Machine-learning estimates (not calculations)

Cd<sub>4</sub>MgTe<sub>5</sub> [No. 119] by ML-DFT-r2SCAN => estimated band gap 1.47 eV